# Surrogate-model predictions (not simulated directly)

Crystal, Symmetry, System, Method, Remark, Result
"amorphous boron silicon yttrium oxide (Si/(B+Si+Y) = 0.16, Y/(B+Si+Y) = 0.11)", -, -, ML-r2SCAN, a learned potential made the glass, static relative permittivity ε_r 5.09
"amorphous magnesium strontium tellurium zinc oxide (Sr/(Mg+Sr+Te+Zn) = 0.32, Te/(Mg+Sr+Te+Zn) = 0.18, Zn/(Mg+Sr+Te+Zn) = 0.14)", -, -, ML-r2SCAN, a learned potential made the glass, static relative permittivity ε_r 12.4
Al2ZnSi3C2, No. 2, -, ML-r2SCAN, -, modulus of rigidity 79 GPa
In, I4/mmm, dilute Al solute, ML-r2SCAN, -, solution energy relative to the elemental solute 0.55 eV
SiSn2GeSe6, P-31m, -, ML-r²SCAN+rVV10, without LO-TO splitting, top zone-centre optical mode 402 cm-1
Pd2ZnAg2Cu2, C2/m, -, ML-HSE06, -, predicted E_gap 0.00 eV
Ca4MnPdO6, No. 5, -, ML-r²SCAN+U, -, m_e* 2.72 mₑ
Ca3Fe deposited on a-ZrO2, -, -, ML-r2SCAN, a learned potential made the glass; this method failed a lab check, WF_eff 3.55 eV
"amorphous lead bismuth tellurium oxide (Bi/(Pb+Bi+Te) = 0.35, Te/(Pb+Bi+Te) = 0.17)", -, -, ML-r²SCAN+rVV10, a learned potential made the glass, formation energy relative to the pure elements -1.23 eV per atom
K3Nb(O2)4, I-42m, -, ML-PBE0, -, predicted E_gap 5.78 eV
SrTiO3/AgNbO3 on a (001) LSAT substrate, -, -, an ML model of a dielectric-dependent hybrid with spin–orbit coupling, this method failed a lab check, VBO (SrTiO3 − AgNbO3) -0.79 eV
Cs2Mn2Cu3AuF19, No. 166, -, ML-r²SCAN+U, -, incompressibility 43.6 GPa